This document contains no calculations or measurements, only machine-learned estimates of what each named method would give. Some random noise has been added.

For a vacancy whose nearest neighbours include one P and one S in Si (remark: all defects neutral), ML-estimated DFT-HSE06 gives the overall binding energy as about 4.55 eV.
At the ML-estimated DFT-HSE06 level, the binding energy Eb for neutral defects (isolated defects minus complex) for substitutional Br next to substitutional Br in diamond cubic Si (#227) is 2.68 eV.
Modelling the P3V complex in diamond cubic Si (Fd3̄m, no. 227) with the Zr interstitial attached (remark: all defects neutral) with ML-estimated DFT-HSE06, one finds that the interstitial trapping energy is 3.0 eV.
The entry for the (Alᵢ–Na_Ge) defect complex in zinc blende SiGe (an ordered alloy) records the ML-estimated DFT-HSE06 association energy for neutral defects (energy cost of separating the pair) as 4.62 eV.
With the ML-estimated DFT-HSE06 functional, the pair binding energy (energy released on pairing) for neutral defects for the Li_Ge-Nb_i complex in diamond-cubic Ge (Fd-3m, no. 227) works out to 2.4 eV.
The binding energy (positive if they attract) (between neutral defects) obtained with ML-estimated DFT-HSE06 for an interstitial vanadium atom paired with Re incorporated on the Si sublattice in zincblende SiGe (alloy in an ordered configuration) is 2.2 eV.
System: interstitial Ni trapped by the dopant-decorated vacancy In2V in Ge (germanium); functional: ML-estimated DFT-HSE06; interstitial trapping energy (energy before capture minus energy after, neutral charge states throughout): 1.8 eV.
The value we adopt for the ML-estimated DFT-HSE06 binding energy (positive if they attract) (between neutral defects) of carbon on a lattice site paired with bismuth on a lattice site in α-Ge is 0.07 eV.
We consider a pair made of Hf in an interstitial position and Na in an interstitial position in Ge, for which the ML-estimated DFT-HSE06 association energy (> 0 is attractive) for neutral pair from neutral constituents is 1.0 eV.
For a substitutional N atom paired with an interstitial Al atom in diamond cubic Si (Fd3̄m), the ML-estimated DFT-HSE06 binding energy of the complex (neutral pair from neutral constituents, positive means attraction) is 2.8 eV.
ML-estimated DFT-HSE06 trap binding energy (last interstitial only, all species neutral, positive if trapped) for the S_i defect added to a monovacancy with two Se substituted in its first shell in diamond cubic Si (Fd-3m): 3.89 eV.
When interstitial H next to interstitial Mo in diamond cubic Si (Fd-3m) is treated with ML-estimated DFT-HSE06, the binding energy of the complex (isolated defects minus complex) for neutral defects is about 1.3 eV.
For the association energy (positive means attraction) for neutral defects of a defect pair of a Ni interstitial defect and substitutional H in Si, ML-estimated DFT-HSE06 yields about 3.0 eV.
